# Properties predicted by machine learning

ML-DFT (r2SCAN) gives Ge2H3O9Sc2Tl (No. 2) a shear modulus G of 30.8 GPa.
ML-DFT (r2SCAN) gives Sm3NiSi2 (samarium nickel silicide) (No. 62) a shear modulus G of 40.9 GPa.